RbNbTeO6 (P-31c), neutral O vacancy, O-rich
functional: ML-DFT-HSE06
formation energy: 2.11 eV